formula  space group  theory  estimated bandgap energy [eV]
Mn3Co7Si14Ge2  P63/mmc, no. 194  ML-r2SCAN  0.0